In place of calculations or measurements, all entries below give a machine-learned model's estimate of what the named method would yield. Some random noise has been added.

Turning to one Ag atom in an interstitial position trapped by a vacant site bordered by four Al in substitutional positions in Ge, the estimated HSE06 capture energy (drop in energy on adding one neutral interstitial to the neutral cluster) amounts to 2.93 eV.
For the total binding energy (fully separated minus clustered, neutral charge states throughout) for the vacancy-dopant cluster S3V in Ge, the estimated HSE06 value is about 6.5 eV.
The estimated HSE06 functional places the total cluster binding energy for a vacancy with two Be and one Si on neighbouring lattice sites in Ge (Fd-3m) (remark: all defects neutral) at about 1.4 eV.
Within estimated HSE06, the association energy (energy released on pairing, with all species neutral) for the nearest-neighbour configuration of a single Au interstitial and the Li-on-Ge substitution in SiGe (F-43m) comes to 3.7 eV.
Note on Ge on the Si sublattice located at the Si(111)/V4As3 boundary (remark: an idealized interface): segregation energy (minimum dopant energy over interface sites minus its energy within the semiconductor) with estimated r2SCAN is 0.05 eV.
